Calculated results with some random noise added

3C-silicon carbide, interstitial lithium (Li_i) diffusion, q = +1 | approximate r2SCAN | migration barrier (in all three dimensions) 2.21 eV
bulk 2H-molybdenum disulfide, interstitial bromine (Br_i) diffusion, q = +1 | approximate HSE06 (remark: The test that the top is a first-order saddle didn't settle) | migration barrier (within the (0 0 1) plane) 0.03 eV
zinc blende cadmium telluride, interstitial nickel (Ni_i) diffusion, q = +1, unpaired electrons: 1 | approximate r2SCAN (remark: The search reached its limit of time before it had tried every likely hop, so a lower path is likelier than usual) | migration barrier (in all three dimensions) 0.04 eV
diamond-cubic carbon, interstitial lithium (Li_i) diffusion, q = +1 | approximate r2SCAN | migration barrier (in all three dimensions) 2.02 eV
zinc blende gallium phosphide, interstitial ruthenium (Ru_i) diffusion, q = +2 | approximate HSE06 (remark: At the highest saddle the closed shell isn't the lowest electronic state; If the spin changes on the way, to 2 unpaired electrons, the barrier in r2SCAN in the smaller cell could be as low as 1.57 eV) | migration barrier (in all three dimensions) 1.37 eV